Values estimated by a neural network:

When HgIn2S4 (mercury indium sulfide) (I-4, tetragonal) is calculated with ML-DFT-r2SCAN, the electron effective mass in the ab plane is 0.17 m_0.